Please note that all values here are machine-learned estimates of the indicated method's results, not actual calculations or measurements. Some random noise has been added.

Applied to one Li atom in an interstitial position at the plane of contact between TiN and Si (100) (remark: an idealized interface), estimated r2SCAN meta-GGA gives the minimum segregation energy (interface minus semiconductor interior, at the most favourable site) as -0.8 eV.
Using estimated r2SCAN meta-GGA, we find that the segregation energy (best interface site versus semiconductor bulk, negative values favour pile-up) for one Cr atom in an interstitial position in the interfacial region of ScB12/Si (100) (remark: an idealized interface) is -2.3 eV.
For the interfacial dopant segregation energy for Se on the Ge sublattice at the interface of Ge (110) with an overlayer of LaGe (remark: an idealized interface), the estimated r2SCAN meta-GGA value is -3.46 eV.
The estimated r2SCAN meta-GGA data give the interfacial dopant segregation energy for the Be_Si substitutional defect at the junction of Mg and Si (111) (remark: an idealized interface) as -1.18 eV.
Here the segregation energy per dopant atom for a single Ni interstitial at the interface between Mo3Ga and Si (110) (remark: an idealized interface) is given by estimated r2SCAN meta-GGA as -1.8 eV.
Estimated r2SCAN meta-GGA predicts the interface segregation energy (lowest-energy interface site minus semiconductor bulk site) for the a-HfO2/Si3Ge (001) heterointerface hosting a single In atom replacing Si (remark: an idealized interface; a learned potential made the glass) to be -0.4 eV.
Estimated r2SCAN meta-GGA solute segregation energy (energy with the dopant at its preferred interface site less that with it in the semiconductor) for a-Zr0.7La0.3O1.85 on Si (100) with an extra vanadium atom between lattice sites at the interface (remark: an idealized interface; a learned potential made the glass): about -0.2 eV.
The interface segregation energy (referenced to the dopant inside the semiconductor, negative if the best interface site attracts it) obtained with estimated r2SCAN meta-GGA for Be on a host lattice site at the buried interface of a-La2O3-covered Si (100) (remark: an idealized interface; a learned potential made the glass) is -1.3 eV.
Result for substitutional Te on the Si site at an interface site in the V3Si (A15)/SiGe (100) stack (remark: an idealized interface), estimated r2SCAN meta-GGA level, segregation energy (dopant energy at the best interface site minus that inside the semiconductor): -1.4 eV.
The entry for a single Ge atom replacing Si in the interfacial region of Ni3Ge (Cu3Au type)/Si (111) (remark: an idealized interface) records the estimated r2SCAN meta-GGA solute segregation energy (energy with the dopant at its preferred interface site less that with it in the semiconductor) as about 0.1 eV.
In estimated r2SCAN meta-GGA, the solute segregation energy (energy with the dopant at its preferred interface site less that with it in the semiconductor) associated with the Te-on-Ge substitution at the HfSi2/Ge (100) interface (remark: an idealized interface) is -3.2 eV.
Estimated r2SCAN meta-GGA puts the segregation energy (minimum dopant energy over interface sites minus its energy within the semiconductor) for the Sn_Si substitutional defect at the Si (111) face beneath a layer of Er5Si3 (remark: an idealized interface) at -0.8 eV.
For the segregation energy per dopant atom of a single Zn interstitial sitting between the Er3Si5 film and the Si (110) surface (remark: an idealized interface), estimated r2SCAN meta-GGA yields -2.6 eV.
The estimated r2SCAN meta-GGA data give the dopant segregation energy (best interface site relative to the semiconductor interior, negative if the interface is preferred) for Ga on the Si sublattice at the interface of Si (100) with an overlayer of CuS2 (remark: an idealized interface) as -1.0 eV.
For the interface segregation energy (referenced to the dopant inside the semiconductor, negative if the best interface site attracts it) for the Mn_i defect at an interface site in the Lu/Si (110) stack (remark: an idealized interface), the estimated r2SCAN meta-GGA value is -2.0 eV.
The estimated r2SCAN meta-GGA interfacial segregation energy for the Y2Au (relaxed from COD 2018284)/Si (100) interface with interstitial N (remark: an idealized interface) is about -2.7 eV.
